Machine-learning estimates (not first-principles results).

ML-r2SCAN+rVV10 with HSE06 band edges gives barium iodide (100) contacted by titanium aluminide (110) (remark: this method failed a lab check) an electron barrier of 1.04 eV.
ML-r2SCAN+rVV10 with HSE06 band edges predicts that P42/mnm IrO2(101) on P21/m V2O5(001) (remark: this method failed a lab check) has an electron barrier of 0.33 eV.
ML-r2SCAN+rVV10 with HSE06 band edges predicts that AlGaN2(100) [wurtzite (11-20)] contacted by palladium(110) (remark: this method failed a lab check) has an electron barrier of 2.41 eV.
ML-r2SCAN+rVV10 with HSE06 band edges predicts that BaPdS2(110) contacted by tantalum disulfide (0001) (remark: this method failed a lab check) has an electron barrier of 0.66 eV.
ML-r2SCAN+rVV10 with HSE06 band edges predicts that Pmmn Ag3Sn(001) on Pcca BiGaO3(010) (remark: this method failed a lab check) has an electron barrier of 0.95 eV.
ML-r2SCAN+rVV10 with HSE06 band edges predicts that calcium pyrovanadate (001) contacted by titanium nitride (100) (remark: this method failed a lab check) has an electron barrier of 0.50 eV.
ML-r2SCAN+rVV10 with HSE06 band edges predicts that Pm-3m Cu3Au(100) on Fm-3m HfO2(111) (remark: this method failed a lab check) has an electron barrier of 1.64 eV.
ML-r2SCAN+rVV10 with HSE06 band edges predicts that Pm-3m LiTl(100) on Fm-3m MgSe(100), fit 2 (remark: this method failed a lab check) has an electron barrier of 0.25 eV.